Surrogate-model predictions

[estimated HSE06] C (space group Fd-3m), Mo on C's site next to Pt on C's site: fixed-charge binding energy (q = 0) = 4.7 eV
[ML-HSE06] wurtzite GaN (space group P63mc), vacant N site beside Nb in place of one Ga atom: binding energy (positive if they attract) (Nb_Ga(0) + v_N(+1) → Nb_Ga–v_N(+1)) = 1.1 eV
[ML-estimated HSE06] m-HfO2, Sn replacing a Hf atom beside Li on the Hf site: neutral complex dissociation energy = 0.25 eV
[ML-HSE06] 4H-SiC, Ge_C-F_i complex: binding energy evaluated at the conduction band's bottom = 0.24 eV
[ML-estimated HSE06] α-Al2O3, N interstitial beside a Ga_Al substitution: charge-neutral pair binding energy = 0.05 eV
[ML-predicted HSE06] zinc-blende SiGe, N on Si's site next to P on Si's site, an ordered alloy: reaction energy gain for N_Si(+1) + P_Si(+1) → N_Si–P_Si(+2) = -0.18 eV
[ML-predicted HSE06] monoclinic ZrO2, P_Zr substitutional defect adjacent to a vacant O site: charge-neutral pair binding energy = 1.49 eV
[estimated HSE06] HfZrO4 (space group Pc), Cd replacing a Hf atom beside substitutional Ag on the Hf sublattice, an ordered alloy: binding energy (positive if they attract) (Ag_Hf(0) + Cd_Hf(0) → Ag_Hf–Cd_Hf(0)) = 0.76 eV
[ML-predicted HSE06] zincite (ZnO), Se_O-Na_i complex: binding energy (positive if they attract) (Se_O(0) + Na_i(+1) → Se_O–Na_i(+1)) = 0.17 eV
[ML-estimated HSE06] wurtzite BeO, Li_Be-Y_Be pair: pair binding energy for a Fermi level at mid-gap = 0.71 eV
[estimated HSE06] beta-Ga2O3 (space group C2/m), Cu at a Ga site paired with a H_i interstitial: energy lowering upon pairing, Cu_Ga(0) + H_i(+1) → Cu_Ga–H_i(+1) = 0.5 eV
[estimated HSE06] α-quartz SiO2, nearest-neighbour pair of Cu occupying one Si site and the F_O substitutional defect: association energy for Cu_Si(-1) + F_O(+1) → Cu_Si–F_O(0) = 2.92 eV
[ML-HSE06] bulk 2H-MoS2, Sn_Mo-Ni_i complex: binding energy of the neutral pair = 1.33 eV
[ML-estimated HSE06] β-Si3N4, Ta_Si substitution next to a Si vacancy: complex binding energy, Ta_Si(+1) + v_Si(-3) → Ta_Si–v_Si(-2) = 2.92 eV
[ML-estimated HSE06] wurtzite AlN (space group P63mc), substitutional Nb on the Al sublattice paired with Si substituting for Al: charge-conserving binding energy for Nb_Al(+1) + Si_Al(+1) → Nb_Al–Si_Al(+2) = -0.39 eV
[estimated HSE06] zinc-blende GaAs (space group F-43m), Mn_Ga substitution paired with Ti replacing a Ga atom: binding energy of the +1 complex = 0.14 eV